Estimates from a network trained on simulations for possibly hypothetical materials (not calculations)

ML-r²SCAN+rVV10 with HSE06 band edges run on TaSi2(10-10) (P6422) on top of MgAl2O4(100) (Fd-3m), coincidence cell 2 (remark: this method failed a lab check) finished: barrier height ΦBn = 2.73 eV
ML-r²SCAN+rVV10 with HSE06 band edges run on W(110) (Im-3m) on top of BaZnO2(10-10) (P3121) (remark: this method failed a lab check) finished: barrier height ΦBn = 1.14 eV